## monoclinic Mg3P2O8(011) on top of hexagonal LiNbO2(0001)
ML-r2SCAN+rVV10 with HSE06 band edges results
barrier height for electrons going from LiNbO2 to Mg3P2O8: -0.89 eV

## cubic NaH(100) on top of orthorhombic PtO2(110)
ML-r2SCAN+rVV10 with HSE06 band edges results
barrier height for electrons going from PtO2 to NaH: 2.82 eV

## tetragonal CsAuCl3(112) on top of cubic BeTe(100)
ML-r2SCAN+rVV10 with HSE06 band edges results
barrier height for electrons going from BeTe to CsAuCl3: -2.34 eV

## orthorhombic DyCl3(001) on top of hexagonal MoTe2(0001)
ML-r2SCAN+rVV10 with HSE06 band edges results
remark: 4f levels left out
barrier height for electrons going from MoTe2 to DyCl3: 0.00 eV

## R3c BiAlO3(11-20) on P42/nmc HfO2(100)
ML-r2SCAN+rVV10 with HSE06 band edges results
barrier height for electrons going from HfO2 to BiAlO3: -2.10 eV

## tetragonal AlGaAs2(001) [zincblende (100)] on top of orthorhombic ScAlO3(100), lattice match 2
ML-r2SCAN+rVV10 with HSE06 band edges results
barrier height for electrons going from ScAlO3 to AlGaAs2: -1.03 eV

## P21/m V2O5(001) on I-42d CuGaS2(101)
ML-r2SCAN+rVV10 with HSE06 band edges results
barrier height for electrons going from CuGaS2 to V2O5: -1.31 eV

## orthorhombic SrV2O6(100) on top of cubic Ca3SnO(100)
ML-r2SCAN+rVV10 with HSE06 band edges results
barrier height for electrons going from Ca3SnO to SrV2O6: -0.25 eV

## orthorhombic GeSe(001) on top of monoclinic Zn2V2O7(111)
ML-r2SCAN+rVV10 with HSE06 band edges results
barrier height for electrons going from Zn2V2O7 to GeSe: 0.67 eV

## Ia-3 La2O3(110) on P63/mmc AgCoO2(0001)
ML-r2SCAN+rVV10 with HSE06 band edges results
barrier height for electrons going from AgCoO2 to La2O3: 1.03 eV

## Fm-3m CaF2(111) on I4/mmm CaO2(001), fit 2
ML-r2SCAN+rVV10 with HSE06 band edges results
barrier height for electrons going from CaO2 to CaF2: 1.17 eV

## tetragonal MgF2(110) on top of orthorhombic RuSb2(110), lattice match 2
ML-r2SCAN+rVV10 with HSE06 band edges results
barrier height for electrons going from RuSb2 to MgF2: 3.04 eV

## cubic Ag2O(110) on top of orthorhombic BaZnF4(010)
ML-r2SCAN+rVV10 with HSE06 band edges results
barrier height for electrons going from BaZnF4 to Ag2O: -2.24 eV

## Fm-3m AgBr(110) on P42/mnm MnO2(100)
ML-r2SCAN+rVV10 with HSE06 band edges results
barrier height for electrons going from MnO2 to AgBr: 1.19 eV

## R-3m AgScO2(0001) on R-3m NiCl2(0001)
ML-r2SCAN+rVV10 with HSE06 band edges results
barrier height for electrons going from NiCl2 to AgScO2: 2.01 eV

## hexagonal MoTe2(0001) on top of cubic BeTe(110), lattice match 3
ML-r2SCAN+rVV10 with HSE06 band edges results
barrier height for electrons going from BeTe to MoTe2: -0.74 eV

## P63/mmc CuScO2(10-10) on Fm-3m BaF2(110)
ML-r2SCAN+rVV10 with HSE06 band edges results
barrier height for electrons going from BaF2 to CuScO2: -0.61 eV

## P42/mnm MgSb2O6(100) on P-62m CaAgAs(10-10)
ML-r2SCAN+rVV10 with HSE06 band edges results
barrier height for electrons going from CaAgAs to MgSb2O6: -0.28 eV

## P-4m2 AlGaAs2(100) [zincblende (110)] on Pnma SrZrO3(010), fit 2
ML-r2SCAN+rVV10 with HSE06 band edges results
barrier height for electrons going from SrZrO3 to AlGaAs2: -0.33 eV

## orthorhombic Sb2S3(100) on top of tetragonal MgGeAs2(001)
ML-r2SCAN+rVV10 with HSE06 band edges results
barrier height for electrons going from MgGeAs2 to Sb2S3: -0.43 eV

## cubic CsPbCl3(100) on top of tetragonal AgAlS2(101)
ML-r2SCAN+rVV10 with HSE06 band edges results
barrier height for electrons going from AgAlS2 to CsPbCl3: -1.05 eV

## orthorhombic SrCaGe(100) on top of rhombohedral ZnSnF6(01-12)
ML-r2SCAN+rVV10 with HSE06 band edges results
barrier height for electrons going from ZnSnF6 to SrCaGe: 0.41 eV

## tetragonal Rb2CaH4(001) on top of rhombohedral Ca2AsI(10-14)
ML-r2SCAN+rVV10 with HSE06 band edges results
barrier height for electrons going from Ca2AsI to Rb2CaH4: 0.15 eV

## orthorhombic SrN6(011) on top of cubic GeTe(100)
ML-r2SCAN+rVV10 with HSE06 band edges results
barrier height for electrons going from GeTe to SrN6: 1.74 eV

## cubic SiGe(110) on top of rhombohedral CdCl2(0001)
ML-r2SCAN+rVV10 with HSE06 band edges results
barrier height for electrons going from CdCl2 to SiGe: -0.13 eV

## cubic MgO(100) on top of tetragonal Ga2AsP(001) [zincblende (100)]
ML-r2SCAN+rVV10 with HSE06 band edges results
barrier height for electrons going from Ga2AsP to MgO: 1.90 eV

## cubic CaO(100) on top of tetragonal Pb2ZrTiO6(110) [perovskite (100)]
ML-r2SCAN+rVV10 with HSE06 band edges results
barrier height for electrons going from Pb2ZrTiO6 to CaO: 1.16 eV

## Pnma Sn2S3(001) on P42/mnm SnO2(100)
ML-r2SCAN+rVV10 with HSE06 band edges results
barrier height for electrons going from SnO2 to Sn2S3: 1.26 eV

## P4/nmm CaHCl(001) on Fm-3m Li2S(110)
ML-r2SCAN+rVV10 with HSE06 band edges results
barrier height for electrons going from Li2S to CaHCl: -0.39 eV

## orthorhombic SrSnO3(010) on top of cubic InP(100)
ML-r2SCAN+rVV10 with HSE06 band edges results
barrier height for electrons going from InP to SrSnO3: 0.40 eV

## cubic BN(110) on top of LaNbO4(100) (P21/c)
ML-r2SCAN+rVV10 with HSE06 band edges results
barrier height for electrons going from LaNbO4 to BN: 2.49 eV

## cubic CaO(100) on top of orthorhombic LaGaO3(100)
ML-r2SCAN+rVV10 with HSE06 band edges results
barrier height for electrons going from LaGaO3 to CaO: 1.12 eV